ScB2 on SiGe(110); ML-r2SCAN with HSE06 band edges (remark: this method failed a lab check); electron barrier: 0.65 eV
TiGe2 in contact with 6H-SiC(0001); ML-r2SCAN with HSE06 band edges (remark: this method failed a lab check); electron barrier: 0.89 eV
Hf5Si3 in contact with c-BN(110); ML-r2SCAN with HSE06 band edges (remark: this method failed a lab check); electron barrier: 3.03 eV
Sr in contact with O-terminated diamond(001); ML-r2SCAN with HSE06 band edges (remark: this method failed a lab check); electron barrier: 4.10 eV